Compound, Symmetry, System, Method, Frequency at 90% cumulative lattice thermal conductivity [cm^-1]
MnSO4·H2O, C2/c, at T = 300 K, ML-r²SCAN+U, 171
delta-AlO2H, Pmn21, at T = 300 K, ML-r²SCAN+U, 384
Cs2YbCu2SiF17, P-1, at 300 K, ML-r²SCAN, 206
Bi2Zn2O2Te3, C2/m, at T = 300 K, ML-r²SCAN+rVV10, 127
MgTl2ZnCr2O8, P-1, at 300 K, ML-r²SCAN+U, 313
Pd2BaO3, I41/amd, at T = 300 K, ML-r²SCAN, 278
La3ScO6, R-3, at 300 K, ML-r²SCAN, 126
Ba3Te2O9, P63/mmc, at T = 300 K, ML-r²SCAN, 277
Zr2O6C, R-3m, at T = 300 K, ML-r²SCAN, 285
FeMnYO4, P21/c, at T = 300 K, ML-r²SCAN, 181
Ga2LiAgO4, P-6m2, at T = 300 K, ML-r²SCAN, 248
ScCu2BO4, P-3m1, at T = 300 K, ML-r²SCAN, 272
AgFeS2O8, C2/m, at T = 300 K, ML-r²SCAN+U, 331
Mo6LiNaK2Se8, P-1, at T = 300 K, ML-r²SCAN, 105
YPO4, I41/amd, at T = 300 K, ML-r²SCAN, 199
SiP2, Pbam, at T = 300 K, ML-r²SCAN+rVV10, 196
Ca2SbH, P4/nmm, at T = 300 K, ML-r²SCAN, 157
CoAu2F9, P21, at 300 K, ML-r²SCAN, 122
RhSbTe, P213, at T = 300 K, ML-r²SCAN, 124
InSmS3, Pna21, at T = 300 K, ML-r²SCAN, 114
WNa2Se3, P21/c, at T = 300 K, ML-r²SCAN, 102
V2Ca3H2O5, Immm, at T = 300 K, ML-r²SCAN, 293
K2GeAs2S6, P-3, at 300 K, ML-r²SCAN+rVV10, 135
Al4NiHo2O10, P21/m, at T = 300 K, ML-r²SCAN+U, 253